crystal; symmetry; case; theory; formation energy of a pair of neighbouring anti-site defects [eV]
Ti7MoSe16; C2/c; Mo and Ti on each other's sites, charge: 0; ML-r2SCAN+rVV10; 0.31